| crystal | space group | system | functional | remark | acceptor level (0/-1) above Ev [eV] |
|---|---|---|---|---|---|
| Ba2 N2 Zn1 | I4/mmm | lithium incorporated on the zinc sublattice | ML-HSE06 | further charges may be stable | 0.2 |
| Cu1 Ga1 S4 Zn2 | I-4 | copper vacancy | ML-DD-RSH-CAM | further charges may be stable | 0.5 |
| N12 O1 P6 Zn4 | I-43m | boron incorporated on the nitrogen sublattice | ML-HSE06 | further charges may be stable | 2.9 |
| Ca2Sn | Pnma | Al on Sn's site | ML-r²SCAN with HSE06 band edges | further charges may be stable | 0.1 |
| Na1 O8 Pr1 Se2 | P-1 | nitrogen incorporated on the oxygen sublattice | ML-r²SCAN with HSE06 band edges | further charges may be stable; 4f levels left out | 3.4 |
| LaCuOS (lanthanum copper oxysulfide) | P4/nmm | ruthenium incorporated on the oxygen sublattice | ML-r²SCAN with HSE06 band edges | further charges may be stable | 1.2 |
| Pb3Se2S | Pnma | S on Pb's site | ML-r²SCAN+rVV10 with HSE06 band edges | further charges may be stable | 0.6 |
| Se3 Ti1 Tl2 | P21/m | thallium vacancy | ML-HSE06 | further charges may be stable | 0.0 |
| Ca3 Hf1 N6 Zr2 | C2/m | lithium incorporated on the calcium sublattice | ML-HSE06 | further charges may be stable | 0.0 |
| Ca2NF (calcium nitride fluoride) | Fd-3m | carbon incorporated on the nitrogen sublattice | ML-r²SCAN with HSE06 band edges | further charges may be stable | 2.1 |
| Bi1 Sc1 Te3 | R3m | magnesium incorporated on the scandium sublattice | ML-r²SCAN+rVV10 with HSE06 band edges | further charges may be stable | 0.0 |
| B6 O18 Sr7 Zr1 | R-3 | indium incorporated on the zirconium sublattice | ML-HSE06 | further charges may be stable | 0.7 |